Estimated by a model fitted to DFT

Q: What does ML-predicted HSE06 hybrid DFT give for the boron–carbon complex (B_Si–Cᵢ) in low quartz (O₂Si) (remark: shallow levels aren't counted)?
A: The transition level ε(-1/-3) measured from the VBM is 6.75 eV.

Q: What does ML-predicted HSE06 hybrid DFT give for the beryllium–potassium complex (Be_C–Kᵢ) in diamond (C) (remark: shallow levels aren't counted)?
A: The transition level ε(0/-1) measured from the VBM is 1.62 eV.

Q: What does estimated HSE06 hybrid DFT give for the silver–vacancy complex (AgGa–VN) in wurtzite GaN (space group P6₃mc) (remark: shallow levels aren't counted)?
A: The transition level ε(+1/0) measured from the VBM is 1.23 eV.

Task: estimate the ML-estimated HSE06 hybrid DFT result for C on O's site next to Cd on Hf's site in monoclinic HfO2 (space group P21/c) (remark: shallow levels aren't counted).
Answer: transition level ε(+1/0) measured from the VBM 3.46 eV

Q: What does ML-predicted HSE06 hybrid DFT give for the lithium–molybdenum complex (LiW–MoW) in 2H-Se₂W (remark: shallow levels aren't counted)?
A: The transition level ε(-2/-3) measured from the VBM is 1.13 eV.

Task: estimate the ML-HSE06 hybrid DFT result for the zinc–nitrogen complex (Zn_Y–Nᵢ) in cubic O₃Y₂ (space group Ia3̄) (remark: shallow levels aren't counted).
Answer: transition level ε(+1/0) measured from the VBM 2.23 eV

Q: What does surrogate HSE06 hybrid DFT give for Mg on Al's site next to Te on O's site in θ-Al2O3 (space group C2/m) (remark: shallow levels aren't counted)?
A: The transition level ε(+5/+3) measured from the VBM is 0.38 eV.

Q: What does ML-HSE06 hybrid DFT give for W on Al's site next to interstitial Co in wurtzite AlN (space group P63mc) (remark: shallow levels aren't counted)?
A: The transition level ε(0/-1) measured from the VBM is 4.66 eV.

Q: What does ML-HSE06 hybrid DFT give for the gallium–potassium complex (GaSi–KSi) in 4H-CSi (space group P6₃mc) (remark: shallow levels aren't counted)?
A: The transition level ε(-3/-4) measured from the VBM is 2.73 eV.

Q: What does estimated HSE06 hybrid DFT give for the calcium–beryllium complex (Ca_Mg–Beᵢ) in rocksalt MgO (remark: shallow levels aren't counted)?
A: The transition level ε(+2/0) measured from the VBM is 5.27 eV.

Task: estimate the surrogate HSE06 hybrid DFT result for the iodine–chlorine complex (I_Te–Clᵢ) in zincblende CdTe (remark: shallow levels aren't counted).
Answer: transition level ε(+2/0) measured from the VBM 0.23 eV

Q: What does ML-predicted HSE06 hybrid DFT give for the rhenium–potassium complex (Re_Si–Kᵢ) in β-N₄Si₃ (remark: shallow levels aren't counted)?
A: The transition level ε(-1/-2) measured from the VBM is 4.86 eV.

Q: What does ML-predicted HSE06 hybrid DFT give for the boron–iron complex (BGa–FeGa) in cubic AsGa (remark: shallow levels aren't counted)?
A: The transition level ε(0/-1) measured from the VBM is 0.49 eV.

Q: What does ML-HSE06 hybrid DFT give for the rhenium–manganese complex (Re_Sc–Mnᵢ) in cubic O₃Sc₂ (space group Ia3̄) (remark: shallow levels aren't counted)?
A: The transition level ε(+6/+5) measured from the VBM is 0.76 eV.

Task: estimate the ML-estimated HSE06 hybrid DFT result for the cadmium–gallium complex (CdIn–GaP) in zincblende InP (space group F4̄3m) (remark: shallow levels aren't counted).
Answer: transition level ε(-1/-2) measured from the VBM 1.26 eV

Task: estimate the ML-HSE06 hybrid DFT result for the carbon–yttrium complex (CS–YW) in tungstenite (S₂W) (space group P6₃/mmc) (remark: shallow levels aren't counted).
Answer: transition level ε(0/-1) measured from the VBM 0.47 eV

Task: estimate the estimated HSE06 hybrid DFT result for Be on In's site next to Zn on Ga's site in InGaZnO4 (space group P2/m) (an ordered alloy) (remark: shallow levels aren't counted).
Answer: transition level ε(+1/0) measured from the VBM 0.36 eV

Q: What does surrogate HSE06 hybrid DFT give for the molybdenum–molybdenum complex (MoIn–MoIn) in c-In₂O₃ (remark: shallow levels aren't counted)?
A: The transition level ε(+4/+3) measured from the VBM is 1.59 eV.

Q: What does estimated HSE06 hybrid DFT give for the magnesium–scandium complex (MgB–ScB) in hexagonal BN (remark: shallow levels aren't counted)?
A: The transition level ε(0/-1) measured from the VBM is 2.37 eV.

Q: What does ML-HSE06 hybrid DFT give for Li on Zn's site next to P on Se's site in zinc-blende ZnSe (space group F-43m) (remark: shallow levels aren't counted)?
A: The transition level ε(-1/-2) measured from the VBM is 1.08 eV.

Q: What does estimated HSE06 hybrid DFT give for the sodium–silicon complex (NaHf–SiHf) in zircon-type HfO₄Si (remark: shallow levels aren't counted)?
A: The transition level ε(+2/+1) measured from the VBM is 0.15 eV.

Task: estimate the estimated HSE06 hybrid DFT result for Al on Zn's site next to Re on Zn's site in zinc-blende ZnS (space group F-43m) (remark: shallow levels aren't counted).
Answer: transition level ε(+3/+2) measured from the VBM 0.29 eV

Task: estimate the ML-predicted HSE06 hybrid DFT result for the chlorine–manganese complex (Cl_S–Mnᵢ) in 2H-MoS₂ (space group P6₃/mmc) (remark: shallow levels aren't counted).
Answer: transition level ε(+2/+1) measured from the VBM 0.56 eV

Task: estimate the surrogate HSE06 hybrid DFT result for the carbon–nickel complex (Cᵢ–Niᵢ) in tetragonal O₃SrTi (remark: shallow levels aren't counted).
Answer: transition level ε(+1/0) measured from the VBM 2.85 eV